None of the values below was calculated or measured; each is a machine-learned estimate of what the named method would yield. Some random noise has been added.

In ML-estimated r2SCAN+rVV10, the work of adhesion (energy per area to part the interface into relaxed surfaces, leaving the impurity where the energy is lower) associated with Al (111) on Nb-terminated NbB2 (0001) with sulfur impurities at 1.4e15 cm⁻² between them (remark: this method has passed no lab check, and failed one on pairs that react) is about 1.6 J/m².
For a system consisting of the P–Sn complex (P(Ge)–Sn(Si)) in zinc-blende SiGe (F-43m, ordered alloy), the ML-estimated HSE06 complex binding energy (isolated defects minus complex) for neutral pair from neutral constituents is about 0.3 eV.
At the ML-estimated r2SCAN level, the best-site segregation energy for one hafnium atom in an interstitial position located at the SiGe (110)/ZrGe2 boundary (remark: an idealized interface) is -2.2 eV.
At the ML-estimated HSE06 level, the association energy (neutral pair from neutral constituents, isolated defects minus complex) for Br on As's site next to C on As's site in CuAu-I ordered InGaAs2 (an ordered alloy) is 1.0 eV.
ML-estimated HSE06 | an iron–selenium defect pair (Fe_i–Se_S) in zinc-blende SZn (F-43m, #216) | binding energy for neutral defects (positive means attraction) | 1.15 eV
Here the binding energy of the complex (isolated defects minus complex) for neutral pair from neutral constituents for S on Si's site next to interstitial Al in diamond cubic Si (Fd-3m) is given by ML-estimated HSE06 as 1.3 eV.
Evaluating the film-substrate work of separation (including relaxation, with the impurity remaining on the surface where it is more stable) for a layer of Ru (0001) on a substrate of LiAlO2 (100) with an amount of hydrogen equivalent to 0.87 ML sandwiched between them (remark: this method failed a lab check: a work of adhesion's change between two substrates) with ML-estimated r2SCAN+rVV10 gives 0.5 J/m².
